{"compound": "Au₂SiO₃", "space_group": "No. 15", "method": "ML-hybrid DFT (HSE06)", "predicted electronic band gap [eV]": 2.18}
{"compound": "Pb₂SeI₂", "space_group": "No. 166", "method": "ML-hybrid DFT (HSE06)", "predicted electronic band gap [eV]": 1.85}
{"compound": "K₃TaTeS₃", "space_group": "No. 62", "method": "ML-hybrid DFT (HSE06)", "predicted electronic band gap [eV]": 3.04}
{"compound": "K3Na3Re8O15(AsO4)5", "space_group": "R32", "method": "ML-hybrid DFT (HSE06)", "predicted electronic band gap [eV]": 0.05}
{"compound": "Cs₂CaFe₁₀Hg₇S₂₄", "space_group": "No. 1", "method": "ML-hybrid DFT (HSE06)", "predicted electronic band gap [eV]": 2.16}
{"compound": "TiTeSe", "space_group": "No. 186", "method": "ML-hybrid DFT (HSE06)", "predicted electronic band gap [eV]": 0.00}
{"compound": "SrZn₃Te₄ (strontium zinc telluride)", "space_group": "No. 121", "method": "ML-hybrid DFT (HSE06)", "predicted electronic band gap [eV]": 1.76}
{"compound": "MnAsO₄", "space_group": "No. 87", "method": "ML-DD-r²SCANH with spin-orbit coupling", "predicted electronic band gap [eV]": 3.86}
{"compound": "Na₃LiTa₂Nb₂O₁₂", "space_group": "No. 163", "method": "ML-hybrid DFT (HSE06)", "predicted electronic band gap [eV]": 4.53}
{"compound": "Sr₂YAlTe₅ (strontium yttrium aluminum telluride)", "space_group": "No. 36", "method": "ML-hybrid DFT (HSE06)", "predicted electronic band gap [eV]": 1.73}
{"compound": "Al₅Sb₄P", "space_group": "No. 40", "method": "ML-hybrid DFT (HSE06)", "predicted electronic band gap [eV]": 1.50}
{"compound": "MgAl₁₀O₁₆ (magnesium aluminum oxide)", "space_group": "No. 166", "method": "ML-hybrid DFT (HSE06)", "predicted electronic band gap [eV]": 6.71}
{"compound": "BaScMn₂O₅ (barium scandium manganese oxide)", "space_group": "No. 123", "method": "ML-hybrid DFT (HSE06)", "predicted electronic band gap [eV]": 0.03}
{"compound": "Zr₂CuSbN₄", "space_group": "No. 2", "method": "ML-hybrid DFT (HSE06)", "predicted electronic band gap [eV]": 1.32}
{"compound": "B7AsP6", "space_group": "R3", "method": "ML-hybrid DFT (HSE06)", "predicted electronic band gap [eV]": 1.91}
{"compound": "Ba₃Sr₈CaSb₈ (barium strontium calcium antimonide)", "space_group": "No. 1", "method": "ML-hybrid DFT (HSE06)", "predicted electronic band gap [eV]": 1.40}